Surrogate-model predictions for real and hypothetical materials (not calculations)

ML-r2SCAN, quasi-harmonic to first order gives Al$_{2}$Ni$_{9}$Sb (#136) a mean linear thermal expansion at 300 K by r2SCAN of 11 10⁻⁶/K.
ML-r2SCAN, quasi-harmonic to first order predicts that Ga$_{2}$O$_{5}$Ti (#58) has a mean linear thermal expansion at 300 K by r2SCAN of 8 10⁻⁶/K.
ML-r2SCAN, quasi-harmonic to first order predicts that Co$_{2}$Se$_{3}$Te (#29) has a mean linear thermal expansion at 300 K by r2SCAN of 12 10⁻⁶/K.
ML-r²SCAN predicts that CsNaO$_{4}$Rb$_{2}$Ti (#2) has a mean linear thermal expansion at 300 K of 22 ppm/K.
ML-r2SCAN, quasi-harmonic to first order predicts that Ag$_{3}$La$_{7}$ (#186) has a mean linear thermal expansion at 300 K by r2SCAN of 12 10⁻⁶/K.
ML-r2SCAN, quasi-harmonic to first order gives Co$_{3}$Ge$_{2}$Zr (#65) a mean linear thermal expansion at 300 K by r2SCAN of 11 10⁻⁶/K.
ML-r2SCAN+rVV10, quasi-harmonic to first order predicts that CaSnGe2S4 (Pmn21) has a mean linear thermal expansion at 300 K by r2SCAN of 14 10⁻⁶/K.
ML-r2SCAN, quasi-harmonic to first order predicts that Zr2CaN (Cmcm) has a mean linear thermal expansion at 300 K by r2SCAN of 9 10⁻⁶/K.
ML-r2SCAN, quasi-harmonic to first order gives CrN$_{2}$ (#194) a mean linear thermal expansion at 300 K by r2SCAN of 4 10⁻⁶/K.
ML-r2SCAN, quasi-harmonic to first order gives Ge$_{4}$Ni$_{6}$Sc (#166) a mean linear thermal expansion at 300 K by r2SCAN of 17 10⁻⁶/K.
ML-r2SCAN+rVV10 predicts that S$_{5}$Sc$_{3}$SeY (#176) has a mean linear thermal expansion at 300 K of 10 ppm/K.
ML-r2SCAN, quasi-harmonic to first order predicts that InMoNb$_{2}$ (#129) has a mean linear thermal expansion at 300 K by r2SCAN of 8 10⁻⁶/K.
ML-r²SCAN gives Ta2Ag (Fd-3m) a mean linear thermal expansion at 300 K of 8 ppm/K.
ML-r2SCAN, quasi-harmonic to first order gives Be$_{2}$FeMn (#123) a mean linear thermal expansion at 300 K by r2SCAN of 11 10⁻⁶/K.
ML-r2SCAN, quasi-harmonic to first order predicts that Ir$_{7}$Sc$_{4}$Sn$_{6}$ (#229) has a mean linear thermal expansion at 300 K by r2SCAN of 9 10⁻⁶/K.
ML-r2SCAN, quasi-harmonic to first order gives HfN$_{6}$Ti$_{8}$Y$_{4}$ (#8) a mean linear thermal expansion at 300 K by r2SCAN of 7 10⁻⁶/K.
ML-r2SCAN, quasi-harmonic to first order gives Al$_{2}$Fe$_{4}$InNb (#15) a mean linear thermal expansion at 300 K by r2SCAN of 11 10⁻⁶/K.
ML-r2SCAN, quasi-harmonic to first order gives LiN$_{6}$NiTh$_{4}$ (#71) a mean linear thermal expansion at 300 K by r2SCAN of 10 10⁻⁶/K.
ML-r2SCAN, quasi-harmonic to first order predicts that Y3RuIn3Ge2 (P-62m) has a mean linear thermal expansion at 300 K by r2SCAN of 12 10⁻⁶/K.
ML-r2SCAN, quasi-harmonic to first order predicts that C$_{2}$CrMn (#123) has a mean linear thermal expansion at 300 K by r2SCAN of 8 10⁻⁶/K.
ML-r2SCAN, quasi-harmonic to first order predicts that MnTa$_{5}$Ti$_{2}$ (#224) has a mean linear thermal expansion at 300 K by r2SCAN of 7 10⁻⁶/K.
ML-r²SCAN gives LaP$_{2}$Ru (#11) a mean linear thermal expansion at 300 K of 9 ppm/K.
ML-r²SCAN predicts that Si2Sn3P3PdPtN2 (P4mm) has a mean linear thermal expansion at 300 K of 8 ppm/K.
ML-r²SCAN predicts that Np2Mn3Al5Zn5S20 (Imma) has a mean linear thermal expansion at 300 K of 8 ppm/K.